Estimated by a model fitted to DFT

Compound  System  Method  Remark  (+1/0) charge transition level above the VBM [eV]
4H-silicon carbide  (S_C–Zn_C) defect complex  ML-predicted HSE06  shallow levels aren't counted  1.03
corundum (alumina)  (Ba_Al–O_i) defect complex  ML-predicted HSE06  shallow levels aren't counted  1.27